The following values are all machine-learning estimates of the named functional's results, rather than calculations or measurements. Some random noise has been added.

The estimated r²SCAN result for the interface segregation energy of a single Te atom replacing Si at the Si(110) face beneath a layer of SrSi (remark: an idealized interface) is -2.7 eV.
Modelling the Be(0001)/MgF2(101) interface after the addition of Mg at 6.9 atoms per nm² (remark: this method failed a lab check: a work of adhesion's change between two substrates) with estimated r2SCAN+rVV10, one finds that the work of separation is about 1.0 J/m2.
When interstitial Sc in the interfacial region of LuSi/SiGe(001) (remark: an idealized interface) is treated with estimated r²SCAN, the bulk-to-interface segregation energy is -1.1 eV.
Based on estimated HSE06, the binding energy (positive if they attract) (between neutral defects) for Br on O's site next to interstitial Mn in theta-Al2O3 (C2/m) is estimated at about -0.5 eV.
For reference, the estimated HSE06 binding energy Eb for neutral defects (positive = bound) for a defect pair of substitutional C on the O site and Mn at an interstitial site in MgO is about 7.0 eV.
For reference, the estimated HSE06 binding energy of the complex (positive means attraction) for neutral defects for a vacancy of O next to interstitial S in cubic Y2O3 (Ia-3) is 8.12 eV.
What does estimated r²SCAN give for the relaxed separation energy per unit area of the CuAu(101)/C49-structured TiSi2(010) interface with 0.15 ML of H (remark: not checked against measurements)? about 2.09 J/m2.
The entry for substitutional Br neighboring substitutional Cu in Si (silicon) records the estimated HSE06 binding energy (positive if they attract) (between neutral defects) as 3.23 eV.
With estimated r²SCAN, the best-site segregation energy for an interface between NiGe and SiGe(110) containing the Zr_i defect (remark: an idealized interface) is about -2.7 eV.
In the estimated HSE06 description of a Pt_i-F_i pair in cuprite (Cu2O), the E_bind for neutral pair from neutral constituents (energy released on pairing) is 1.9 eV.
For the interface segregation energy of the ZrAs/Si(111) heterointerface hosting vanadium at an interstitial site (remark: an idealized interface), estimated r²SCAN yields about -0.8 eV.
We consider Ni(001)/PtCoO2(01-12) with 3/4 ML of O between film and substrate (remark: not checked against measurements), for which the estimated r²SCAN relaxed separation work (lower of the values for leaving the impurity on the film or on the substrate) is about 1.29 J/m2.
The estimated r²SCAN number for the relaxed separation work (lower of the values for leaving the impurity on the film or on the substrate) of a layer of Bi(0001) on a substrate of tungsten carbide-structured TaN(10-10) with 1.50 ML of O sandwiched between them (remark: not checked against measurements) is 0.5 J/m2.
In estimated r²SCAN, the minimum segregation energy (interface minus semiconductor interior, at the most favourable site) associated with the Sc interstitial at the interface of Si(111) with an overlayer of YPb2 (remark: an idealized interface) is about -2.0 eV.
Within estimated HSE06, the association energy for neutral pair from neutral constituents (energy cost of separating the pair) for In incorporated on the Ge sublattice paired with Fe incorporated on the Si sublattice (In<sub>Ge</sub>–Fe<sub>Si</sub>) in zinc-blende Si<sub>0.5</sub>Ge<sub>0.5</sub> (F-43m, an ordered alloy) comes to 0.0 eV.
For substitutional As on the Si site at the interface of PtZn on Si(001) (remark: an idealized interface), the interfacial dopant segregation energy at the estimated r²SCAN level of theory is about -0.8 eV.
For the interface between Ni(001) and RuO2(100) containing C impurities at 9.0e14 cm⁻² (remark: not checked against measurements), the work of separation (relaxed separated slabs minus the joined interface, per unit area, with the impurity on its preferred side) expected from estimated r²SCAN is about 1.1 J/m2.
The relaxed film-substrate work of separation obtained with estimated r²SCAN for an overlayer of Ni(001) on TiN(001) with N at a coverage of 1/4 ML at the buried interface (remark: not checked against measurements) is about 1.50 J/m2.
